Task: estimate the ML-r²SCAN+rVV10 with HSE06 band edges result for cubic Cu3VS4 (100) grown on monoclinic Ga2O3 (100).
Answer: conduction-band offset (film minus the substrate) 0.55 eV

Task: estimate the ML-r²SCAN+rVV10 and r²SCAN result for Mg3Ga2Se6 in R32, rhombohedral.
Answer: maximum longitudinal piezoelectric voltage coefficient 59 mV m/N

Q: What does ML-r2SCAN meta-GGA give for TiIr2Ga2 in R-3, rhombohedral?
A: The perceptual lightness L* is 75.4.

Q: What does ML-r²SCAN+rVV10 shifted to the HSE06 gap give for Tl2PbZrSe4 in I-42m?
A: The ordinary refractive index at 589 nm is 3.70.

Task: estimate the ML-r²SCAN with HSE06 band edges result for Ge on S's site in GeAs2S6 in R3 (in the growth that favours it most) (remark: further charges may be stable).
Answer: E_f(q = 0, E_F = E_VBM) 1.78 eV

Task: estimate the ML-r²SCAN+rVV10 result for Ba5Si3Ag10Sn2Se20 in P2_1/c, monoclinic.
Answer: vibrational Helmholtz free energy at 50 K 22.6 meV atom⁻¹

Task: estimate the ML-r2SCAN meta-GGA result for ScPd9Au2 in P4/mmm, tetragonal.
Answer: C33 206 GPa

Q: What does ML-r2SCAN meta-GGA give for TiPd8 in I4/mmm?
A: The C11 is 293 GPa.